Neural-network predictions for materials that may not exist (not first-principles results)

* Fd-3m C (100) covered by P63/mmc Hf2S (0001): ML-r2SCAN+rVV10 interface dipole -1.58 eV
* IrSi in contact with 6H-SiC (0001): ML-r2SCAN with HSE06 band edges (remark: this method failed a lab check) hole barrier 1.41 eV
* Ni4V2Al4Tm2O19 (P1): ML-r2SCAN+U shifted to the HSE06 gap efficiency of an ideal solar cell 0.5 μm thick by direct absorption 22.6 %
* Ba2Ge3O8 (Pc): ML-r²SCAN strongest infrared line's intensity 735 km/mol